Surrogate-model predictions for real and hypothetical materials

crystal & space group & system & functional & ΔE$_f$ [eV] \\
\hline
Ge$_2$TeSe$_2$ & P4$_1$2$_1$2 & neutral Ge vacancy (VGe), under germanium-rich conditions & ML-r²SCAN+rVV10 & 1.07 \\
Y$_2$CuLiO$_4$ & I$\bar{4}$2m & neutral O vacancy (VO), under oxygen-rich conditions & ML-r2SCAN & 5.32 \\
Mg$_3$Si$_2$O$_6$(OH)$_2$·2H$_2$O & Cc & neutral O vacancy (VO), under oxygen-rich conditions & ML-r2SCAN & 4.08 \\
Mo$_2$Bi$_7$YTe$_2$O$_{24}$ & P1 & neutral O vacancy (VO), under oxygen-rich conditions & ML-r²SCAN+U & 1.66 \\